# Approximate values from a learned model for real and hypothetical materials (not first-principles results)

cubic Rh₂ZrSc (Fm-3m, No. 225), neutral Va(Zr) center | ML-r2SCAN | net moment change per monovacancy (ΔM_vac): 0.00 Bohr magnetons
orthorhombic Bi₂HgLaO (Pmm2, No. 25), neutral Va(O) center | ML-r2SCAN | net moment change per monovacancy (ΔM_vac): 0.00 Bohr magnetons
tetragonal PtYCa₂Ba (P4/mmm, No. 123), neutral Va(Ca) center | ML-r2SCAN | net moment change per monovacancy (ΔM_vac): 0.00 Bohr magnetons
Sr3MgON2 (P4/mmm), neutral N vacancy | ML-r2SCAN | net moment change per monovacancy (ΔM_vac): -0.01 Bohr magnetons
triclinic SnPb₂LiO₆ (P1, No. 1), neutral Va(O) center | ML-r2SCAN | net moment change per monovacancy (ΔM_vac): 0.00 Bohr magnetons
trigonal CaYAsSe (P3m1, No. 156), neutral Va(Se) center | ML-r2SCAN+rVV10 | net moment change per monovacancy (ΔM_vac): 0.01 Bohr magnetons
monoclinic AgTl₃Te₂ (P2₁/c, No. 14), neutral Va(Tl) center | ML-r2SCAN+rVV10 | net moment change per monovacancy (ΔM_vac): 0.00 Bohr magnetons
rhombohedral PtHf₄C₂N (R-3m, No. 166), neutral Va(N) center | ML-r2SCAN | net moment change per monovacancy (ΔM_vac): 0.00 Bohr magnetons
monoclinic WP₂O₇ (P2₁, No. 4), neutral Va(O) center | ML-r2SCAN+U | net moment change per monovacancy (ΔM_vac): 0.00 Bohr magnetons
CaSc4Y6O16 (C2/m), neutral O vacancy | ML-r2SCAN | net moment change per monovacancy (ΔM_vac): 0.00 Bohr magnetons
tetragonal Ga₄FeN₅ (P-4m2, No. 115), neutral Va(N) center | ML-r2SCAN | net moment change per monovacancy (ΔM_vac): 1.02 Bohr magnetons
monoclinic Al₃Zn (C2/m, No. 12), neutral Va(Al) center | ML-r2SCAN | net moment change per monovacancy (ΔM_vac): 0.01 Bohr magnetons